{"formula": "monolayer SnSe₂ in contact with Pb(111)", "xc": "ML-r2SCAN+rVV10", "unrelaxed work of separation [J/m²]": 0.6}
{"formula": "ScCoPdGa", "sg": "F4̄3m, cubic", "xc": "ML-DFT (r2SCAN)", "shear modulus [GPa]": 59}
{"formula": "AlGaN₂(101̄0)/Ni₂Ge interface", "xc": "ML-DFT (r2SCAN)", "interface energy [J/m²]": 1.9}
{"formula": "Hf₈Se₃SO₁₂", "sg": "P2₁, monoclinic", "xc": "ML-r2SCAN+rVV10", "shear modulus [GPa]": 68}